ML-DFT-r2SCAN gives Cu3TeS3Br (space group R3m, #160) (calculated at 300 K) a four phonon percent of heat carrying phonons scattering of 21.7.
ML-r²SCAN+rVV10 gives Ca3EuCl8 (space group R-3m) (at 300 K) a four phonon percent of heat carrying phonons scattering of 13.5.